We used a machine-learned model to estimate what the named method would give for every value below; these are not calculations or measurements. Some random noise has been added.

Within the ML-r2SCAN approximation, the segregation energy (dopant energy at the best interface site minus that inside the semiconductor) for a substitutional C atom located at the Si(111)/Sc5Si3 boundary (remark: an idealized interface) takes the value -1.3 eV.
Our ML-HSE06 estimate of the neutral binding energy (referenced to the two isolated neutral defects, positive if pairing is favoured) for a defect pair in Si with one Ag atom in an interstitial position next to one Ca atom in place of a host Si atom is 2.5 eV.
The table lists the ML-r2SCAN minimum segregation energy (interface minus semiconductor interior, at the most favourable site) for the Mo (bcc)/Si(001) heterointerface hosting interstitial H (remark: an idealized interface) as -0.76 eV.
The value we adopt for the ML-HSE06 pair binding energy (energy of the isolated neutral defects minus that of the neutral pair) of Li substituting for Ge and a single Fe interstitial in adjacent positions in the SiGe, ordered as zinc blende (the real alloy is random) lattice is 3.6 eV.
The entry for Ni(001) on Pd-ended delafossite-type PdCoO2(0001) with S at 10.4 atoms per nm² where the two meet (remark: this method has passed no lab check, and failed one on pairs that react) records the ML-r2SCAN+rVV10 relaxed work of adhesion as 3.1 J/m².
According to ML-r2SCAN, the relaxed separation energy per unit area for an overlayer of Ru(0001) on RuO2(110) (rutile structure) with Al impurities at 5.1e14 cm⁻² at the buried interface (remark: not checked against measurements) equals about 1.05 J/m².
Method: ML-HSE06; property: association energy (energy released on pairing, with all species neutral); structure: Ni substituting for Si adjacent to a substitutional Ga atom in silicon; value: about 0.44 eV.
Modelling In occupying one Si site and a single Hf atom replacing Ge side by side in SiGe, ordered as zinc blende (the real alloy is random) with ML-HSE06, one finds that the neutral complex binding energy is -0.25 eV.
Evaluating the best-site segregation energy for Ag on Ge(001) with the Be-on-Ge substitution at the interface (remark: an idealized interface) with ML-r2SCAN gives about -0.6 eV.
For the best-site segregation energy (interface minus semiconductor interior) for Ca (fcc) on Si(110) with Sn occupying one Si site at the interface (remark: an idealized interface), the ML-r2SCAN value is about 0.0 eV.
If you need the binding energy (drop in energy from two distant neutral defects to one neutral pair) for Ag substituting for Ge in the first coordination shell of the F interstitial in SiGe (F-43m), ML-HSE06 gives 1.0 eV.
